Properties predicted by machine learning for materials that may not exist:

[ML-r2SCAN] Cr4NC2As [P-6m2, #187]: total density of states (TDOS) at EF = 0.39 per eV per atom
[ML-r2SCAN shifted to the HSE06 gap] LiYC2O6 [C2/c, #15]: long-wavelength Δn = 0.14
[ML-r2SCAN] MgZrTeO6 [P312]: estimated minimum direct band gap = 3.4 eV
[ML-r2SCAN+U and HSE06] Nb2CrTlO8 [Pnma, #62]: ε0 − ε∞ = 16
[ML-r2SCAN] Mo10Li6O33 [P-1, #2]: cohesive energy of the solid = 5.5 eV/atom
[ML-r2SCAN] Hf3Sc3Al2N4 [Cmcm]: Im ε_inter at ħω = 1.5 eV = 18
[ML-r2SCAN] Mg3Ge4 [R-3m, #166]: Im ε_inter at ħω = 1.25 eV = 15
[ML-r2SCAN+U] Cu3O4 [C2/m, #12]: elastic tensor component C12 = 63 GPa